Provenance: each value below was estimated by a machine-learned model emulating the named method, and none was calculated or measured. Some random noise has been added.

The predicted binding energy of the complex (neutral pair from neutral constituents, energy released on pairing) for Pt on La's site next to interstitial Zr in hexagonal La2O3 (P-3m1), using estimated HSE06, is about 4.6 eV.
The estimated r²SCAN value of the interfacial dopant segregation energy for a single platinum interstitial at the plane of contact between Mg (hcp) and Si(110) (remark: an idealized interface) is -3.60 eV.
Estimated HSE06 puts the pair binding energy for neutral pair from neutral constituents (> 0 is attractive) for the F–C complex (F_Si–Cᵢ) in zinc-blende GeSi (ordered alloy structure) at 2.35 eV.
The relaxed interfacial work of separation that estimated r²SCAN assigns to a film of Tl(0001) on TaN-terminated TaN(11-21) (ε-TaN structure) with nitrogen at an areal density of 8.6 nm^-2 at the interface (remark: not checked against measurements) is 0.4 J/m².
Modelling an extra zinc atom between lattice sites at the junction of ScAs (rock salt) and Si(001) (remark: an idealized interface) with estimated r²SCAN, one finds that the dopant segregation energy (best interface site relative to the semiconductor interior, negative if the interface is preferred) is -1.1 eV.
Q: What is the estimated HSE06 binding energy E_b for neutral defects (positive = bound) for the W_i–Al_i pair in alpha-aluminum oxide (No. 167)? A: -0.31 eV.
The pair binding energy for neutral pair from neutral constituents (energy cost of separating the pair) that estimated HSE06 assigns to the complex formed by sodium at an interstitial site and chromium replacing boron in c-boron nitride is 1.42 eV.
For reference, the estimated HSE06 vacancy-dopant cluster binding energy (amount by which the neutral cluster lies below all its isolated neutral parts) for a vacancy whose nearest neighbours include three Se and one Ga in Ge is about 6.9 eV.
The estimated HSE06 prediction for the association energy (energy released on pairing, with all species neutral) of a single chlorine atom replacing Se and one tellurium atom in place of a host Se atom in adjacent positions in the 1L-WSe2 lattice is 0.5 eV.
At the estimated HSE06 level, the neutral-interstitial binding energy for the complex formed when interstitial vanadium joins a complex of one vacancy and four Bi on adjoining lattice sites in Ge (germanium) is 0.9 eV.
Note on an extra titanium atom between lattice sites added to the InV cluster in α-germanium (remark: all defects neutral): stepwise interstitial binding energy with estimated HSE06 is 2.6 eV.
